This document contains no calculations or measurements, only machine-learned estimates of what each named method would give. Some random noise has been added.

With the ML-HSE06 functional, the defect-defect binding energy for the centre in hexagonal La2O3 resulting from the capture of one Hf atom in an interstitial position by an empty O lattice site (remark: all defects neutral) works out to 1.13 eV.
Note on substitutional N on the Ge site in the first coordination shell of one Li atom in an interstitial position in SiGe (F-43m): pairing energy (isolated neutral defects minus neutral pair, positive if bound) with ML-HSE06 is about 0.99 eV.
This section concerns the complex formed when a single H interstitial joins a cluster of one Te substituted next to a vacancy in Ge (Fd-3m), whose trapping energy (energy released when the neutral cluster binds one more neutral interstitial) in ML-HSE06 is 2.13 eV.
System: a complex of the Mn_Zn substitutional defect and a single Cr interstitial at nearest-neighbour separation in InGaZnO4 (P2/m); functional: ML-HSE06; binding energy (separated minus paired, all defects neutral): 2.3 eV.
Here the defect-pair binding energy for a single Y atom replacing Si and an extra F atom between lattice sites on neighbouring sites in SiGe (remark: all defects neutral) is given by ML-HSE06 as 1.48 eV.
The short answer is that the ML-r2SCAN segregation energy per atom (most stable interface position minus a position inside the semiconductor) for interstitial Mo sitting between the Rh2Si film and the SiGe(001) surface (remark: an idealized interface) is -2.70 eV.
Entry for a pair of adjacent defects in silicon comprising substitutional Mn on the Si site and the Al_i defect: ML-HSE06 pair binding energy (neutral charge states, negative if unbound) = about 2.54 eV.
For interstitial Mo where GdSi2 meets Si(001) (remark: an idealized interface), we find the ML-r2SCAN interface segregation energy (referenced to the dopant inside the semiconductor, negative if the best interface site attracts it) to be -3.5 eV.
We report the ML-HSE06 pair binding energy (energy of the isolated neutral defects minus that of the neutral pair) for an extra S atom between lattice sites directly beside the vanadium-on-Ge substitution in germanium as about 1.4 eV.
Note on Ir(111) bonded to fluorite-type CeO2(111) with an amount of Cl equivalent to 2/3 ML in between (remark: this method failed a lab check: a work of adhesion's change between two substrates): relaxed film-substrate work of separation with ML-r2SCAN+rVV10 is about 0.38 J/m².
The short answer is that the ML-r2SCAN bulk-to-interface segregation energy for the amorphous Lu2O3/Ge(001) interface with N on the Ge sublattice (remark: an idealized interface; a learned potential made the glass) is -1.2 eV.
The ML-HSE06 data give the binding energy (neutral pair relative to its separate neutral parts, positive if bound) for an interstitial Zn atom adjacent to one Al atom in an interstitial position in Si3N4 as about 1.95 eV.
The total binding energy (fully separated minus clustered, neutral charge states throughout) for a vacancy whose nearest neighbours include three C and one Sn in Ge (Fd-3m), according to ML-HSE06, is 1.0 eV.
In the ML-r2SCAN description of the Hf(0001)/baddeleyite-type HfO2(111) junction incorporating 1.2e15 C atoms per square centimetre (remark: not checked against measurements), the relaxed adhesion energy (work per area to split the interface, minimized over which surface keeps the impurity) is 0.0 J/m2.
In ML-r2SCAN, the work of adhesion (energy per area to part the interface into relaxed surfaces, leaving the impurity where the energy is lower) associated with the RuAl(110)/Mg-ended KMgF3(001) (cubic perovskite structure) junction incorporating an amount of Zr equivalent to 0.62 ML (remark: not checked against measurements) is 0.6 J/m2.
The neutral-pair binding energy (positive when the pair is more stable than its separate neutral parts) obtained with ML-HSE06 for Ag occupying one Si site as a nearest neighbour of substitutional Sr on the Si site in Si (Fd-3m) is about 2.04 eV.
For interstitial Li and Hf at an interstitial site on neighbouring sites in ZnSe (F-43m), the pair stabilization energy (energy saved by combining two neutral defects into a neutral complex) at the ML-HSE06 level of theory is about 0.17 eV.
